Machine-learning estimates for materials that may not exist:

With ML-r2SCAN+rVV10, we obtain for the RbF(100) [Fm-3m]/CaZrO3(100) [Pnma] interface (remark: this method failed a lab check) an ideal work of separation of 0.65 J/m^2.
Calculations on the Bi2Ru2O7(100) [Fd-3m]/NbSe2(0001) [P6_3/mmc] interface with ML-r2SCAN+rVV10 (remark: this method failed a lab check) yield an ideal work of separation of 0.70 J/m^2.
With ML-r2SCAN+rVV10, we obtain for the NbAs(001) [I4_1md]/LaMg2(111) [Fd-3m] interface (remark: this method failed a lab check) an ideal work of separation of 2.95 J/m^2.
With ML-r2SCAN+rVV10, we obtain for I4/mmm MoSi2(001) on I-42d CuInSe2(110) (remark: this method failed a lab check) an ideal work of separation of 1.24 J/m^2.
Calculations on the CaNb2O4(010) [Pbcm]/SnO2(100) [P4_2/mnm] interface with ML-r2SCAN+rVV10 (remark: this method failed a lab check) yield an ideal work of separation of 1.55 J/m^2.
Calculations on the BaSiF6(11-20) [R-3m]/NdRhO3(001) [Pnma] interface with ML-r2SCAN+rVV10 (remark: this method failed a lab check) yield an ideal work of separation of 1.02 J/m^2.
Calculations on P63/mmc NiSb(10-10) on P-3m1 La2O2S(0001) with ML-r2SCAN+rVV10 (remark: this method failed a lab check) yield an ideal work of separation of 0.47 J/m^2.
Calculations on the FeCo(110) [Pm-3m]/GaSb(100) [F-43m] interface with ML-r2SCAN+rVV10 (remark: this method failed a lab check) yield an ideal work of separation of 2.37 J/m^2.
Calculations on the NiGe(101) [Pnma]/Cr2O3(01-12) [R-3c] interface, fit 2 with ML-r2SCAN+rVV10 (remark: this method failed a lab check) yield an ideal work of separation of 1.50 J/m^2.
With ML-r2SCAN+rVV10, we obtain for the Ca3SnO(110) [Pm-3m]/CuAl2(110) [I4/mcm] interface (remark: this method failed a lab check) an ideal work of separation of 1.37 J/m^2.
With ML-r2SCAN+rVV10, we obtain for the ZnTe(111)B [F-43m]/Sr2In2O5(100) [Ima2] interface (remark: this method failed a lab check) an ideal work of separation of 1.94 J/m^2.
Calculations on Pbcn W2C(010) on Immm Na2PtO2(001) with ML-r2SCAN+rVV10 (remark: this method failed a lab check) yield an ideal work of separation of 1.73 J/m^2.
With ML-r2SCAN+rVV10, we obtain for the NiSi(111) [Pnma]/La2SiO5(10-1) [P2_1/c] interface (remark: this method failed a lab check) an ideal work of separation of 1.30 J/m^2.
With ML-r2SCAN+rVV10, we obtain for Fm-3m CaTe(100) on P63/mmc MnTe(10-12) (remark: this method failed a lab check) an ideal work of separation of 0.53 J/m^2.
Calculations on the BP(110) [F-43m]/Ba2ZnO3(010) [C2/c] interface with ML-r2SCAN+rVV10 (remark: this method failed a lab check) yield an ideal work of separation of 0.43 J/m^2.
With ML-r2SCAN+rVV10, we obtain for the CaAg(010) [Cmcm]/MoS2(0001) [R3m] interface (remark: this method failed a lab check) an ideal work of separation of 0.96 J/m^2.